Compound & Symmetry & Theory & Result \\
\hline
tetragonal LaNiGeN & P4/nmm, No. 129 & ML-r²SCAN & interband contribution to ε2 at 5 eV 7.02 \\
tetragonal Y₁₈U₂Te₃O₄₂ & I4₁/amd, No. 141 & ML-r²SCAN & TD derived from the average phonon frequency 656 K \\